ML-r2SCAN gives monoclinic Na2TiHgTePbS5 in Cm, #8 a calculated density of 4.67 g cm⁻³.